Estimates for ideal, clean interfaces

Compound, Theory, Remark, Work of separation (WoS) [J/m2]
cubic V₃Si(100) with an orthorhombic NiSi(001) overlayer, ML-r2SCAN+rVV10, -, 3.88
Fm-3m Pt(111) on Pna21 MgGeN2(100), ML-r2SCAN+rVV10, this method failed a lab check: work of separation, 2.51
antifluorite Mg₂Si(110) with a cubic Li₃Sb(110) overlayer, ML-r2SCAN+rVV10, -, 1.67
rhombohedral NaInSe₂(011̄2) with an orthorhombic HfGeTe₄(010) overlayer, ML-r2SCAN+rVV10, -, 0.18
P63/mmc Er(0001) on P-3m1 CaMg2N2(0001), ML-r2SCAN+rVV10, this method failed a lab check: work of separation, 1.8
orthorhombic SrCaGe(001) with a hexagonal CdSe(101̄0) overlayer, ML-r2SCAN+rVV10, -, 1.14
L12 ScRh₃(100) with a cubic Ir(110) overlayer, ML-r2SCAN+rVV10, -, 4.93
P42/mnm RuO2(101) on I4/mmm Bi2O2Se(112), ML-r2SCAN+rVV10, this method failed a lab check: work of separation, 0.66